These calculated values have been blurred a little, so none is exact.

What does approximate HSE06 give for the 3D migration barrier of Ca hopping between interstitial positions in carbon (Fd-3m, #227, diamond-cubic, q = +2, unpaired electrons: 2) (remark: In r2SCAN a form with the displaced host atom further from the guest, or the host further rearranged, lies up to 0.6 eV below the lowest compact form; If the spin changes on the way, to 0 unpaired electrons, the barrier in r2SCAN could be as low as 2.29 eV, or lower if opposite spins part; If the spin changes on the way, to 0 unpaired electrons, the barrier in HSE06 could be as low as 2.50 eV, or lower if opposite spins part)? 2.58 eV.
In the case of a La substitutional on Zr paired with a W substitutional on Hf in ordered Hf0.5Zr0.5O2 (Pc, #7, ordered alloy phase), the binding energy of the complex (isolated defects minus complex) for neutral defects from approximate HSE06 is about 3.0 eV.
For the LaAl0.25In0.75O3/CaHfO3 heterojunction, pseudomorphic on CaHfO3(001) (remark: this method failed a lab check: barrier for electrons), the approximate dielectric-dependent hybrid+SOC conduction-band edge of CaHfO3 above that of LaAl0.25In0.75O3 is about 0.4 eV.
For a C substitutional on O paired with a Ge substitutional on Zr in monoclinic zirconium dioxide (P21/c, #14), the E(d = 4.47 Å) − E(nearest pair) for q = -2 (lowest found) expected from approximate r2SCAN is about 1.51 eV.
For the Ga-doped a-Ti0.33(Si,Ge)0.67/Si0.5Ge0.5 interface (sample 4, dopant on Si site 13 of the film, next to 4 Ti, 2 Ge and 1 Si), approximate HSE06+SOC gives the change in electron Schottky barrier height as 0.03 eV.
We consider diffusion of Ti-site Sn via Ti vacancies in titanium (P63/mmc, #194, hcp), for which the approximate r2SCAN formation energy ΔE_f per vacancy is 2.0 eV.
In approximate HSE06, the binding energy of the complex (isolated defects minus complex) for neutral defects associated with an Al substitutional on Si paired with a Mg substitutional on Si in 4H-silicon carbide is 0.9 eV.
Within approximate PBE0, the binding energy of the complex (isolated defects minus complex) for (Si_Zr-V_Zr)^-4 from Si_Zr^0 + V_Zr^-4 for a Si substitutional on Zr paired with a vacancy on the Zr sublattice in monoclinic zirconium dioxide (remark: Si_Zr–v_Zr(-4) may not be converged; v_Zr can rearrange into a lower defect) comes to 2.0 eV.
Method: approximate r2SCAN; property: E(d = 4.71 Å) − E(nearest pair) for q = +4 (lowest found); structure: a vacancy of O next to a vacancy of O in rutile SnO2 (P42/mnm) (remark: v_O–v_O(+4) may not be converged); value: 0.1 eV.
The dopant segregation energy referenced to the bulk for silicon contacted by amorphous Co0.50Si0.50 (sample 1) with In in place of Si at site 1 of plane 4 (4 neighboring Si atoms), according to approximate r²SCAN (Ansatz, on VASP's structure, spin orbit: False), is -0.58 eV.
The binding energy of the complex (isolated defects minus complex) for (Na_Ca-O_F)^-2 from Na_Ca^-1 + O_F^-1 obtained with approximate HSE06 for a Na substitutional on Ca paired with an O substitutional on F in fluorite calcium fluoride is about -0.94 eV.
